Estimates, from a fitted model

# ML-estimated hardness [GPa]; ML-estimated highest zone-center phonon frequency [cm⁻¹]; ML-estimated modulus of compression [GPa]; ML-estimated α_L [10⁻⁶/K]; ML-estimated total thermal conductivity [W/(cm K)]
La2Ga2Ir | 4.67 214 75 12.2 0.0334
Hf6Zn3Fe2O18 | 9.9 750 190 7.1 0.0316
Ta0.97Re0.03 | 1.96 188 200 6.5 0.382
MnSi2 | 12.1 482 150 11.0 0.103
TiMnGaCu | 5.4 267 130 14.3 0.148
Na3Ta2AsS11 | 1.53 496 22 23.9 0.0109
SnTi4Cu3O12 | 8.4 751 200 9.1 0.0253
Immm NaN | 1.53 1313 31 34.8 0.100